ML estimates for possibly hypothetical materials.

Sr15Ca5La6Y9S40 (P3m1) by ML-r²SCAN+rVV10 => maximum Drude plasma frequency 1.37 eV
Nb5Ti4Rh (P4/mmm) by ML-r2SCAN => maximum Drude plasma frequency 4.97 eV
In5S (Cmmm) by ML-r2SCAN => maximum Drude plasma frequency 5.91 eV
Sc8PdPt8Au3 (P4/mmm) by ML-r2SCAN => maximum Drude plasma frequency 4.98 eV
Y3GeTe2 (C2/m) by ML-r²SCAN+rVV10 => maximum Drude plasma frequency 3.83 eV
Sc6CoAg5 (Cmmm) by ML-r2SCAN => maximum Drude plasma frequency 4.12 eV
W2Ir3Ga4 (P21/c) by ML-r2SCAN => maximum Drude plasma frequency 3.35 eV
Ta3Al6V3Ni4Ir2 (P-62m) by ML-r2SCAN => maximum Drude plasma frequency 2.24 eV